Approximate values from a learned model for possibly hypothetical materials:

With ML-r2SCAN, we obtain for V4GeB2S (P-6m2) (remark: probably metallic, and in good metals electrons carry most of the heat) a minimum lattice thermal conductivity of 1.8 W/(m·K).
Calculations on Mo3FeNi12 (P4/mmm) with ML-r2SCAN yield a ρ_0λ product of 14 ×10⁻¹⁶ Ω m².
Calculations on TiWCu (P2_1/m) with ML-r2SCAN yield a degree of transport spin polarisation of -2 %.
With ML-HSE06, we obtain for CaFe2OSe2 (Pmmn) a predicted direct gap E_g^dir of 2.3 eV.